Ge2MgTeS4 [Imma] | ML-DFT-HSE06 | estimated band gap 0.14 eV
YCS3 [Cmc21] | ML-HSE06+D3 | estimated band gap 2.08 eV
C14H16P2O4 [Pc] | ML-DFT-HSE06 | estimated band gap 4.43 eV
SnMgAg2S4 [I-42m] | ML-GW (G0W0 from HSE06) | estimated band gap 2.22 eV
BiSr2F8 [Immm] | ML-DFT-HSE06 | estimated band gap 0.30 eV
CaRb2P2O6 [R-3m] | ML-DFT-HSE06 | estimated band gap 6.53 eV
Be3Zn2S5 [P21] | ML-DFT-HSE06 | estimated band gap 4.47 eV
C13H12Cl2Cr4OPb [P-1] | ML-DFT-HSE06 | estimated band gap 2.74 eV
Ba2Te6RuRh4O6 [Amm2] | ML-DFT-HSE06 | estimated band gap 0.00 eV
NaTaN2 [P2/c] | ML-DD-r2SCANH with spin-orbit coupling | estimated band gap 2.38 eV
CuIn2TaNd4Te5Se5 [C2/c] | ML-DD-r2SCANH with spin-orbit coupling (remark: 4f levels left out) | estimated band gap 1.00 eV
C6H7Br2N [P21/c] | ML-DFT-HSE06 | estimated band gap 3.74 eV